Estimates, from a fitted model

# ML-estimated average volume per atom [Å³]
CoH₁₀N₂SF₅ | 8.75
Ba₂PtS₆ | 24.7
TbBa₂F₇ | 16.18
CrH₅C₃NClO₂ | 11.57
TlVH₂F₁₀ | 13.09
TlVNi₂Se₄ | 21.4
triclinic P₃H₈PtC₂Br₂O₄ (No. 2) | 13.74
Rb₂SrV₂O₇ | 17.63
palladium tetrachloride | 24.2
Na₂AgAs₃Se₆ | 25.1
AgNa₆H₅N₂SO₂ | 14.50
CdCNO | 14.01
Ce₇Sb₁₁Cl₄ | 28.2
AsNO₂F₆ | 13.34
Sr5Nd8Co4O21 | 14.12
cubic Cs₂Ni₀.₀₂Pt₀.₉₈H₆ (No. 225) | 19.44